Surrogate-model predictions

surrogate r2SCAN+rVV10 predicts that the cubic LaH$_{2}$(110)/cubic VN(100) interface has a separation work of 1.6 J/m2.
surrogate r2SCAN+rVV10 predicts that the cubic Cu(100)/cubic HoTl(110) interface has a separation work of 2.7 J/m2.
surrogate r2SCAN+rVV10 predicts that Pnma GdAlO3(100) on P21/m HfSe3(10-1) has a separation work of 0.9 J/m2.
surrogate r2SCAN+rVV10 gives the trigonal Ag$_{2}$F(01$\bar{1}$1)/cubic ZrIr$_{3}$(100) interface a separation work of 3.1 J/m2.
surrogate r2SCAN+rVV10 gives the orthorhombic NiGe(001)/tetragonal AgAuF$_{4}$(112) interface (remark: this method failed a lab check: work of separation) a separation work of 1.4 J/m2.
surrogate r2SCAN+rVV10 predicts that the cubic Ir(111)/rhombohedral ZnGeO$_{3}$(0001) interface (remark: this method failed a lab check: work of separation) has a separation work of 1.2 J/m2.
surrogate r2SCAN+rVV10 gives P63mc Ru7B3(10-10) on Cmce Ga(001) a separation work of 3.6 J/m2.
surrogate r2SCAN+rVV10 predicts that Fm-3m Au(111) on P63/mmc Zn(0001) has a separation work of 1.9 J/m2.
surrogate r2SCAN+rVV10 gives the hexagonal Sr(10$\bar{1}$0)/cubic TiC(100) interface a separation work of 1.5 J/m2.
surrogate r2SCAN+rVV10 predicts that the cubic ZrC(100)/hexagonal SrP(10$\bar{1}$0) interface (remark: this method failed a lab check: work of separation) has a separation work of 1.2 J/m2.
surrogate r2SCAN+rVV10 predicts that the cubic YPt$_{3}$(100)/orthorhombic InBr(010) interface (remark: this method failed a lab check: work of separation) has a separation work of 1.8 J/m2.
surrogate r2SCAN+rVV10 gives the tetragonal Y$_{2}$BiO$_{2}$(101)/cubic LiCl(100) interface (remark: this method failed a lab check: work of separation) a separation work of 0.7 J/m2.
surrogate r2SCAN+rVV10 predicts that P63/mmc Ti3SiC2(0001) on R-3m UO2F2(0001) (remark: this method failed a lab check: work of separation) has a separation work of 2.7 J/m2.
surrogate r2SCAN+rVV10 gives the rhombohedral Sr$_{2}$NI(10$\bar{1}$4)/orthorhombic MoO$_{3}$(100) interface a separation work of 0.8 J/m2.
surrogate r2SCAN+rVV10 predicts that the orthorhombic LaGaO$_{3}$(110)/tetragonal InPS$_{4}$(100) interface has a separation work of 1.1 J/m2.
surrogate r2SCAN+rVV10 predicts that the tetragonal LaOCl(001)/hexagonal MnTe(0001) interface has a separation work of 0.2 J/m2.